Within ML-r2SCAN with HSE06 band edges, an interstitial H atom in orthorhombic MnSb$_{2}$Sr$_{2}$ in #62 (growth conditions most conducive to defect formation) (remark: further charges may be stable) is found to have an E$_{form}$ (E$_{F}$ at midgap) of 1.22 eV.

Within ML-r2SCAN, hexagonal S$_{4}$Sc$_{3}$ in #176 is found to have a direction-averaged coefficient of linear thermal expansion (CLTE) at room temperature of 11.4 ppm/°C.

GaSbO4 in Pbcn was studied in ML-r2SCAN, where its shear modulus equals 115 GPa.

Within ML-r2SCAN and r2SCAN+rVV10, monoclinic Ba$_{6}$Se$_{5}$Te in #12 is found to have a static ε$_{r}$ of 12.1.

Within ML-r2SCAN+rVV10, C2H6N10 in P-1 is found to have an estimated energy band gap of 4.27 eV.

monoclinic GaNb$_{8}$O$_{32}$Pr$_{7}$ in #5 was studied in ML-r2SCAN (remark: without LO-TO splitting), where its maximum zone-center phonon frequency (no LO-TO splitting) equals 828 cm⁻¹.

NiAl(110) on Pd-ended PdCoO2(0001) (delafossite structure) was studied in ML-r2SCAN+rVV10 (remark: this method failed a lab check), where its reversible work per unit area to separate the interface into two free surfaces equals 4.77 J m⁻².

P63/mmc WS2(0001) on Pm-3m BaSnO3(100) was studied in ML-r2SCAN+rVV10 with HSE06 band edges, where its valence band offset of WS$_{2}$ with respect to BaSnO$_{3}$ equals 1.13 eV.

Within ML-r2SCAN, the (11-26) facet of rhombohedral zinc zirconate in #148 (from the bulk band edges) is found to have an ionization potential (IP) of 7.10 eV.

The (021) facet of orthorhombic NO$_{4}$Sc in #63 (from the bulk band edges) was studied in ML-HSE06, where its ionization potential (IP) equals 9.15 eV.

amorphous Ge45Ta31Sc24 oxide was studied in ML-r2SCAN+rVV10 (remark: a learned potential made the glass), where its density equals 5.37 g/cc.

Within ML-r2SCAN+D3, Sb$_{25}$Se$_{10}$Si$_{9}$Te$_{56}$ glass (remark: a learned potential made the glass) is found to have a ΔE$_{f}$ of -0.03 eV/atom.

tetragonal GeO$_{5}$V in #85 was studied in ML-r2SCAN+U+rVV10 and HSE06, where its high-frequency relative permittivity equals 3.99.

The (Ti_Ru + Ru_Ti) defect complex in hexagonal O$_{8}$Ru$_{2}$TiZr in #187 (charge: 0) was studied in ML-r2SCAN, where its energy required to interchange two atoms on nearby lattice sites equals -0.20 eV.

Within ML-HSE06, an interstitial H atom in rhombohedral ClF$_{6}$K in #148 (remark: further charges may be stable) is found to have a (+1/0) level relative to the valence band maximum of 2.28 eV.

tetragonal AlHfPt$_{2}$ in #123 was studied in ML-r2SCAN, where its shear modulus equals 69 GPa.

Within ML-r2SCAN, the (0001) facet of rhombohedral Hg$_{2}$S$_{8}$VY$_{3}$ in #166 (from the bulk band edges) is found to have an ionization potential (IP) of 5.40 eV.

Within ML-r2SCAN+rVV10 with HSE06 band edges, a vacancy on the H sublattice in triclinic C$_{22}$H$_{38}$N$_{2}$O$_{6}$S$_{2}$ in #2 (remark: further charges may be stable) is found to have a (+1/0) level relative to the valence band maximum of 0.95 eV.

tetragonal BaCu$_{5}$Mn$_{8}$S$_{19}$ in #99 was studied in ML-r2SCAN, where its shear modulus equals 30.3 GPa.

an In$_{0.4375}$Ga$_{0.5625}$P$_{0.5625}$Sb$_{0.4375}$/GaSb$_{0.25}$As$_{0.75}$ heterostructure, strained to GaAs (001) was studied in ML-HSE06 + SOC (remark: this method failed a lab check), where its valence band offset of In$_{0.4375}$Ga$_{0.5625}$P$_{0.5625}$Sb$_{0.4375}$ with respect to GaAs$_{0.75}$Sb$_{0.25}$ equals 0.13 eV.

Within ML-r2SCAN, Ru3Pd on amorphous HfO2 with 7 O/nm² between them (remark: a learned potential made the glass; this method failed a lab check) is found to have an EWF of 5.66 eV.

Within ML-r2SCAN, an AlLa electrode on Al$_{2}$O$_{3}$ (remark: a learned potential made the glass; this method failed a lab check) is found to have an EWF of 3.37 eV.

Within ML-r2SCAN+U, monoclinic NiO$_{2}$Pb in #15 (remark: without LO-TO splitting) is found to have a maximum zone-center phonon frequency (no LO-TO splitting) of 628 cm⁻¹.

Within ML-r2SCAN with HSE06's shift, As$_{41}$Se$_{36}$Te$_{23}$ glass (remark: a learned potential made the glass; this method failed a lab check) is found to have an estimated band gap energy by the Tauc method of 1.07 eV.